amorphous Ti$_{0.52}$La$_{0.48}$O$_{1.032}$N$_{0.486}$ was studied in ML-r2SCAN+rVV10 (remark: a learned potential made the glass), where its mass per unit volume equals 5.32 g/cm³.
Within ML-r2SCAN+rVV10, amorphous C42B38Al20 oxide (remark: a learned potential made the glass) is found to have a mass per unit volume of 2.36 g/cm³.
amorphous Hf$_{0.65}$Si$_{0.35}$O$_{1.66}$N$_{0.226}$ was studied in ML-r2SCAN+rVV10 (remark: a learned potential made the glass), where its mass per unit volume equals 7.11 g/cm³.
amorphous Ge45Si42B13 oxide was studied in ML-r2SCAN+rVV10 (remark: a learned potential made the glass), where its mass per unit volume equals 2.86 g/cm³.
Within ML-r2SCAN+rVV10, amorphous La$_{20}$S$_{25}$Te$_{29}$Se$_{26}$ (remark: a learned potential made the glass) is found to have a mass per unit volume of 5.17 g/cm³.
amorphous Cu57Co23Ti13Ni7 was studied in ML-r2SCAN meta-GGA (remark: a learned potential made the glass), where its mass per unit volume equals 8.32 g/cm³.
Within ML-r2SCAN+rVV10, amorphous Ge$_{24}$In$_{18}$S$_{29}$Se$_{29}$ (remark: a learned potential made the glass) is found to have a mass per unit volume of 4.49 g/cm³.
amorphous Ge36Sn23Te34S7 was studied in ML-r2SCAN+rVV10 (remark: a learned potential made the glass), where its mass per unit volume equals 5.59 g/cm³.
Within ML-r2SCAN meta-GGA, amorphous Ni$_{70}$Fe$_{11}$B$_{10}$Si$_9$ (remark: a learned potential made the glass) is found to have a mass per unit volume of 8.12 g/cm³.
Within ML-r2SCAN meta-GGA, amorphous Ir$_{80}$Zr$_{13}$B$_7$ (remark: a learned potential made the glass) is found to have a mass per unit volume of 15.30 g/cm³.
amorphous Bi$_{57}$Ta$_{17}$Y$_{17}$Cu$_9$ was studied in ML-r2SCAN meta-GGA (remark: a learned potential made the glass), where its mass per unit volume equals 9.43 g/cm³.
Within ML-r2SCAN+rVV10, amorphous Si$_{0.69}$Li$_{0.23}$B$_{0.08}$O$_{0.929}$N$_{0.457}$ (remark: a learned potential made the glass) is found to have a mass per unit volume of 2.48 g/cm³.
Within ML-r2SCAN meta-GGA, amorphous Mo$_{26}$Al$_{17}$Y$_{45}$Zr$_{12}$ (remark: a learned potential made the glass) is found to have a mass per unit volume of 5.51 g/cm³.
Within ML-r2SCAN+rVV10, amorphous Ga$_{47}$S$_{33}$Te$_{20}$ (remark: a learned potential made the glass) is found to have a mass per unit volume of 4.47 g/cm³.
Within ML-r2SCAN+rVV10, amorphous 63HfO$_2$–23.5Sc$_2$O$_3$–13.6SiO$_2$ (mol%) (remark: a learned potential made the glass) is found to have a mass per unit volume of 6.78 g/cm³.
Within ML-r2SCAN+rVV10, amorphous Zn57Sn39In4 oxide (remark: a learned potential made the glass) is found to have a mass per unit volume of 6.20 g/cm³.
amorphous Nb$_{60}$Co$_{18}$Ta$_{10}$B$_{12}$ was studied in ML-r2SCAN meta-GGA (remark: a learned potential made the glass), where its mass per unit volume equals 9.14 g/cm³.
Within ML-r2SCAN+rVV10, amorphous In$_{22}$Sc$_{12}$Te$_{66}$ (remark: a learned potential made the glass) is found to have a mass per unit volume of 5.46 g/cm³.
amorphous Se69In14Si14Zn3 oxide was studied in ML-r2SCAN+rVV10 (remark: a learned potential made the glass), where its mass per unit volume equals 4.21 g/cm³.
amorphous Sb$_{58}$S$_{27}$In$_{15}$ was studied in ML-r2SCAN+rVV10 (remark: a learned potential made the glass), where its mass per unit volume equals 5.53 g/cm³.
amorphous Ag97Zn3 oxide was studied in ML-r2SCAN+rVV10 (remark: a learned potential made the glass), where its mass per unit volume equals 7.73 g/cm³.
amorphous Si87Nb13 oxide was studied in ML-r2SCAN+rVV10 (remark: a learned potential made the glass), where its mass per unit volume equals 2.48 g/cm³.
amorphous Ge$_{37}$Sb$_4$Sr$_{59}$ was studied in ML-r2SCAN+rVV10 (remark: a learned potential made the glass), where its mass per unit volume equals 3.98 g/cm³.
Within ML-r2SCAN+rVV10, amorphous Ga$_{24}$In$_5$Se$_{63}$S$_8$ (remark: a learned potential made the glass) is found to have a mass per unit volume of 4.52 g/cm³.
amorphous B36Si35Al29 oxide was studied in ML-r2SCAN+rVV10 (remark: a learned potential made the glass), where its mass per unit volume equals 2.23 g/cm³.
amorphous 52.4ZrO$_2$–22Ta$_2$O$_5$–13.4HfO$_2$–12.2SiO$_2$ (mol%) was studied in ML-r2SCAN+rVV10 (remark: a learned potential made the glass), where its mass per unit volume equals 6.50 g/cm³.
Within ML-r2SCAN+rVV10, amorphous Hf$_{0.51}$La$_{0.29}$Sc$_{0.2}$O$_{1.068}$N$_{0.458}$ (remark: a learned potential made the glass) is found to have a mass per unit volume of 7.59 g/cm³.
Within ML-r2SCAN+rVV10, amorphous As$_{43}$Ge$_{20}$Te$_{37}$ (remark: a learned potential made the glass) is found to have a mass per unit volume of 5.17 g/cm³.
amorphous 72TeO$_2$–20.4SiO$_2$–4.3La$_2$O$_3$–3.2Nb$_2$O$_5$ (mol%) was studied in ML-r2SCAN+rVV10 (remark: a learned potential made the glass), where its mass per unit volume equals 5.04 g/cm³.
amorphous Co60Si25Ti9Nb6 oxide was studied in ML-r2SCAN+rVV10 (remark: a learned potential made the glass), where its mass per unit volume equals 4.18 g/cm³.
Within ML-r2SCAN+rVV10, amorphous Nb$_{0.71}$Si$_{0.29}$O$_{0.504}$N$_{1.234}$ (remark: a learned potential made the glass) is found to have a mass per unit volume of 4.70 g/cm³.
Within ML-r2SCAN+rVV10, amorphous 54ZrO$_2$–46TeO$_2$ (mol%) (remark: a learned potential made the glass) is found to have a mass per unit volume of 5.31 g/cm³.